| crystal | symmetry | system | method | remark | result |
|---|---|---|---|---|---|
| amorphous Ta0.6Al0.4O2.1 on monolayer MoS2 | - | - | ML-r2SCAN with hybrid band edges | a learned potential made the glass; this method failed a lab check | electron barrier 1.51 eV |
| Ca2Cd2Sn2GeP6 | P21/m, monoclinic | (001) surface | ML-DFT-r2SCAN | - | surface energy 0.49 J/m² |